Calculated results with some random noise added

approximate HSE06 run on monoclinic HfO2, lanthanum on the hafnium site next to niobium at a hafnium site finished: binding energy (positive if they attract) (La_Hf(-1) + Nb_Hf(-1) → La_Hf–Nb_Hf(-2)) = -0.37 eV
approximate HSE06 run on diamond-cubic Ge (Fd-3m), P_Ge substitutional defect immediately neighbouring the As_Ge substitutional defect finished: +1/0 level relative to the VBM = 0.24 eV
approximate HSE06 run on beta-Ga2O3 (C2/m), nearest-neighbour configuration of S on the O sublattice and Sn at a site normally held by Ga finished: equilibrium binding energy at the conduction band's bottom = -0.36 eV
approximate r2SCAN run on In2O3, Be_In with a neighbouring V_In carrying total charge -4, bixbyite (remark: The guest and the vacancy have formal charges of one sign, so they may repel, and be kept together only by the definition) finished: rate-limiting migration barrier (in all three dimensions) = 2.09 eV
approximate HSE06 run on orthorhombic Si2N2O, O_N-O_N pair finished: reaction energy gain for O_N(-1) + O_N(-1) → O_N–O_N(-2) = 0.63 eV
approximate HSE06 run on HfSiO4 (I41/amd), vacancy of Hf next to interstitial H finished: E_C − ε(-1/-3) = 5.14 eV
approximate r2SCAN run on SnO (P4/nmm), migration of interstitial Zn, tetragonal, charge 0 finished: migration enthalpy (within the (0 0 1) plane) = 0.01 eV
approximate r2SCAN run on NiSi, Zn on the Ni site paired with a Ni vacancy, orthorhombic finished: activation energy for migration (along [0 1 0]) = 2.79 eV
approximate HSE06 run on cubic diamond (C), interstitial C finished: transition level above valence band (0/-1) = 3.94 eV
approximate HSE06 run on hexagonal GaN, Si on the Ga site next to interstitial F (remark: Si_Ga–F_i(+2) can rearrange into a lower defect) finished: transition level above valence band (+2/0) = 0.33 eV
approximate HSE06 run on tetragonal SrTiO3, sodium substituting for strontium beside fluorine replacing an oxygen atom (remark: sensitive to the host's soft mode; the perfect host can distort, which the reference lacks) finished: binding energy for E_F pinned at mid-gap = -0.14 eV
approximate HSE06 run on InGaZnO4 (P2/m), Mg_int with charge +2, ordered crystalline finished: long-range migration barrier (along [0 1 0]) = 0.85 eV
approximate r2SCAN run on LiTaO3 (R3c), interstitial Sn diffusion, rhombohedral, charge +2 finished: activation energy for migration (in all three dimensions) = 3.97 eV
approximate r2SCAN run on rutile SnO2, Li_int^+1 finished: migration barrier (along [0 0 1]) = 0.37 eV
approximate HSE06 run on α-quartz SiO2, complex of a germanium atom occupying a silicon site and substitutional tin on the silicon sublattice finished: binding energy at E_F = mid-gap = 0.13 eV
approximate HSE06 run on Hf0.5Zr0.5O2 in hafnia's polar orthorhombic form, with Hf and Zr in alternate (001) planes, nearest-neighbour configuration of the C-on-O substitution and the Mg_Hf substitutional defect finished: -2/-4 level, VBM-referenced = 4.49 eV
approximate HSE06 run on c-Si, interstitial Mn finished: transition level above valence band (+2/+1) = 0.23 eV
approximate HSE06 run on zinc-blende SiGe, P_Si-Sb_Si pair, an ordered alloy finished: transition level below conduction band (+2/+1) = 0.15 eV
approximate HSE06 run on zinc-blende ZnSe, S_Se + V_Se complex in charge state +2 finished: long-range migration barrier (in all three dimensions) = 1.63 eV
approximate HSE06 run on cuprite Cu2O, nearest-neighbor pair of a H atom at an interstitial site and a vacancy on the Cu site finished: binding energy of the 0 complex = 2.39 eV
approximate HSE06 run on ZB GaAs, complex of As replacing a Ga atom and a Ga_As substitution finished: binding energy (positive if they attract) (As_Ga(+2) + Ga_As(-1) → As_Ga–Ga_As(+1)) = 2 eV
approximate HSE06 run on wurtzite AlN, Be_Al substitution paired with scandium at an aluminum site finished: binding energy with pair and constituents neutral = 0.08 eV
approximate r2SCAN run on ZrN (Fm-3m), Pd_Zr–V_Zr complex, rock-salt finished: rate-limiting migration barrier (in all three dimensions) = 3.56 eV
approximate r2SCAN run on θ-Al2O3 (C2/m, no. 12), diffusion of interstitial vanadium, q=+3, unpaired electrons: 2 finished: [0 1 0] migration barrier = 0.29 eV
approximate r2SCAN run on ZrO2, Zn on interstitial sites in the 0 charge state, monoclinic finished: migration barrier (at least along [0 1 0]) = 2.75 eV
approximate HSE06 run on zinc-blende AlAs (F-43m), complex of a single Be atom replacing Al and a vacant As site at nearest-neighbour separation finished: ε(+2/0) above the valence band maximum = 1.26 eV
approximate HSE06 run on cubic Sc2O3, nearest-neighbor pair of Si substituting for Sc and N replacing an O atom finished: thermodynamic +4/+3 level above the valence band = 1.4 eV
approximate HSE06 run on fluorite CaF2, sodium on the calcium site next to sodium substituting for calcium finished: stabilization energy of the pair in Na_Ca(-1) + Na_Ca(0) → Na_Ca–Na_Ca(-1) = 0.37 eV
approximate HSE06 run on CuAu-type InGaAs2, Te on the As sublattice and the As monovacancy side by side, an ordered alloy finished: binding energy of the neutral pair = -0.16 eV
approximate HSE06 run on ZrSiO4 (I41/amd), vacant Zr site and F on the O sublattice on neighbouring sites (remark: v_Zr(-4) may not be converged) finished: energy lowering upon pairing, F_O(+1) + v_Zr(-4) → F_O–v_Zr(-3) = 2.82 eV
approximate HSE06 run on bulk 2H-WSe2, P_Se substitution paired with substitutional Ta on the W sublattice finished: CBM-referenced depth of ε(0/-1) = 1.44 eV
approximate HSE06 run on bixbyite Y2O3, Hf on Y's site next to a vacancy of Y (remark: the host may rearrange around Hf_Y–v_Y(+1)) finished: transition level above valence band (+1/-2) = 1.21 eV